amorphous Zr60Al35Ta5 oxide | ML-r2SCAN (remark: a learned potential made the glass) | static k value: 18.5
amorphous As39Sb21Ga19Se21 | ML-r2SCAN (remark: a learned potential made the glass) | static k value: 22.8
amorphous Al0.45Si0.39B0.16O1.7 | ML-r2SCAN (remark: a learned potential made the glass) | static k value: 5.33
amorphous Te0.28Zr0.27Ga0.25Ge0.2 | ML-r2SCAN (remark: a learned potential made the glass) | static k value: 20.8
amorphous Al0.9Ti0.07La0.03O1.54 | ML-r2SCAN (remark: a learned potential made the glass) | static k value: 10.0
Mg0.91Co0.09 glass (mass density 2.416 g cm⁻³) | ML-r2SCAN (remark: a learned potential made the glass) | static k value: 15.2
amorphous Ta0.63Te0.37O2.31 | ML-r2SCAN (remark: a learned potential made the glass) | static k value: 20.5
amorphous Al0.4Ge0.32Se0.28 | ML-r2SCAN (remark: a learned potential made the glass) | static k value: 14.2
amorphous Te0.46Sb0.3Zn0.24 | ML-r2SCAN (remark: a learned potential made the glass) | static k value: 28.8
amorphous silicon barium oxynitride (Ba/(Si+Ba) = 0.14, N/(N+O) = 0.71) | ML-r2SCAN (remark: a learned potential made the glass) | static k value: 9.0
Hf0.71Ge0.22As0.07 glass | ML-r2SCAN (remark: a learned potential made the glass) | static k value: 18.2
amorphous Sb39S61 | ML-r2SCAN (remark: a learned potential made the glass) | static k value: 19.8
amorphous Hf0.66Si0.19Sc0.15O1.93 | ML-r2SCAN (remark: a learned potential made the glass) | static k value: 15.5
amorphous Te0.44S0.38Ge0.18 | ML-r2SCAN (remark: a learned potential made the glass) | static k value: 14.9
amorphous Zn0.32In0.29Sn0.25Ga0.14O1.47 | ML-r2SCAN (remark: a learned potential made the glass) | static k value: 14.7
amorphous silicon-carbon-hydrogen (68 at.% Si, 11 at.% C and 21 at.% H, mass density 2.279 g cm⁻³) | ML-r2SCAN (remark: a learned potential made the glass) | static k value: 15.3
amorphous S0.47Sn0.33Te0.2 | ML-r2SCAN (remark: a learned potential made the glass) | static k value: 23.3
amorphous B18S35H25Si22 at 1.845 g/cm³ | ML-r2SCAN (remark: a learned potential made the glass) | static k value: 6.24
amorphous Hf57Y43 oxynitride with 17% N | ML-r2SCAN (remark: a learned potential made the glass) | static k value: 20.6
amorphous Ti71Hf29 oxide | ML-r2SCAN (remark: a learned potential made the glass) | static k value: 26.8
amorphous Ta0.75Si0.17Ti0.08O2.38 | ML-r2SCAN (remark: a learned potential made the glass) | static k value: 15.3
amorphous Se0.65Sr0.19B0.16 | ML-r2SCAN (remark: a learned potential made the glass) | static k value: 11.0
amorphous Ge0.53Te0.3S0.17 | ML-r2SCAN (remark: a learned potential made the glass) | static k value: 27.4
amorphous Si0.49La0.33Ti0.13Sr0.05O1.78 | ML-r2SCAN (remark: a learned potential made the glass) | static k value: 12.8